# Approximate values from a learned model for known or invented materials

Formula; Functional; Remark; Work of separation (WoS) [J/m^2]
Fm3̄m Ac(111) grown on P3₂21 SiO₂(101̄0); ML-r2SCAN+rVV10; this method failed a lab check; 3.16